Estimates from a network trained on simulations for possibly hypothetical materials (not simulated directly):

We ran ML-r2SCAN+rVV10 on VYO4 (110) [Pbcn, #60] and found that its ionisation energy is 7.44 eV.

We ran ML-r2SCAN+rVV10 on NaZnScSe3 (010) [Cmcm, #63] and found that its ionisation energy is 4.04 eV.

We ran ML-r2SCAN+U on LiSr2CuSc2W2O12 (001) [P-1, #2] and found that its ionisation energy is 4.02 eV.

We ran ML-r²SCAN on the (0001) surface of FeCrO3 [R-3] and found that its ionisation energy is 4.45 eV.

When GaBiMnF6 (0001) [P312, #149] is calculated with ML-r2SCAN+U+rVV10, the ionisation energy is 5.95 eV.

We ran ML-r²SCAN on brannerite-type ThTi2O6 (20-1) and found that its ionisation energy is 7.50 eV.

When the (010) surface of BaSrBTaO6 [Pc] is calculated with ML-r²SCAN, the ionisation energy is 5.79 eV.

When the (01-11) surface of CaZn2Sb2 [P-3m1] is calculated with ML-r2SCAN+rVV10, the ionisation energy is 3.97 eV.

We ran ML-r2SCAN+rVV10 on SbPO4 (001) [P21/m, #11] and found that its ionisation energy is 6.63 eV.

We ran ML-r²SCAN on the (100) surface of Ca3Zr2O7 [Cmcm] and found that its ionisation energy is 4.82 eV.

We ran ML-r2SCAN+rVV10 on NaVO3 (0001) [R-3, #148] and found that its ionisation energy is 5.13 eV.

When the (001) surface of Sc2S3 [Cm] is calculated with ML-r²SCAN, the ionisation energy is 6.22 eV.

We ran ML-r²SCAN on the (151) surface of Cs2YAgSeCl4 [Cmc21] and found that its ionisation energy is 4.64 eV.

When ordered Cs0.5Li0.5NO3 (10-14) [R-3, #148] is calculated with ML-r²SCAN, the ionisation energy is 6.40 eV.

We ran ML-r²SCAN on CoGaAl2O6 (11-1) [P2/c, #13] and found that its ionisation energy is 6.38 eV.

We ran ML-r2SCAN+U+rVV10 on CsTaWO6 (110) [Imma, #74] and found that its ionisation energy is 6.01 eV.

When Rb6Ca2Cd4O9 (111) [Pbcn, #60] is calculated with ML-r²SCAN, the ionisation energy is 2.87 eV.

When the (011) surface of Dy3Te2Cl5 [Pnma] is calculated with ML-r2SCAN+rVV10 (remark: 4f levels left out), the ionisation energy is 6.05 eV.

We ran ML-r2SCAN+rVV10 on ZnGa2Se4 (103) [I-42m, #121] and found that its ionisation energy is 6.04 eV.

We ran ML-r²SCAN on Sc3V2AgSb2Te10 (100) [Cm, #8] and found that its ionisation energy is 4.76 eV.

When V2Zn2Fe4Ge2O15 (100) [P-1, #2] is calculated with ML-r²SCAN, the ionisation energy is 4.36 eV.

We ran ML-r²SCAN on ordered SiGeAs1.5P1.5 (100) [Ccce, #68] and found that its ionisation energy is 5.45 eV.

We ran ML-r2SCAN+rVV10 on the (1-10) surface of Bi14PdBr16 [P-1] and found that its ionisation energy is 5.89 eV.

When MgH4P2O8 (-112) [P-1, #2] is calculated with ML-r2SCAN+rVV10, the ionisation energy is 7.86 eV.